Estimates, from a fitted model

# ML-estimated fundamental band gap [eV]; ML-estimated heat conductivity [W/(m K)]
Nb1 O1 P1 (space group P21/c) 1.08, 8.5
neodymium cobalt holmium sulfide (Nd3CoHoS7) 1.25, 1.01
Ag3 Si1 Te2 1.11, 0.356
Er1 In2 P3 S12 2.78, 1.37
magnesium silver tin sulfide (MgAg2SnS4) 2.17, 0.90
LiGdTe2O6 3.92, 1.28
Ba5 O15 P2 Ta2 4.52, 1.65
KCl0.92Br0.08 8.02, 3.84
Cs1 Mg1 S4 Sb1 2.56, 0.88
Ba2MgW0.02Mo0.98O6 (space group Fm-3m) 2.72, 4.21
Na0.05Li0.95Sr3SbO6 4.50, 1.64
yttrium iron oxide (YFeO2) 1.93, 4.60
CsLaTe2 2.63, 1.22
lanthanum bismuth sulfide (La8Bi2S15) 1.66, 0.84
rubidium bismuth telluride (RbBiTe2) 0.58, 0.68
BiPSe2O 1.27, 0.88
barium silver selenide (BaAg2Se2) 1.63, 0.64
As4 F12 Na1 P3 4.38, 1.22
Rb2CdPb (space group Ama2) 0.39, 0.66
barium niobium vanadium selenide (BaNb2V2Se11) (space group R-3m) 0.32, 0.75
Cd0.99Ga0.02Sb0.01Te0.98 1.45, 3.36
thallium iron chloride (TlFeCl4) 2.38, 1.02
Si0.096Ge0.882Sn0.0048In0.0172 0.71, 7.0
Ge1 Hg4 Se6 0.95, 0.58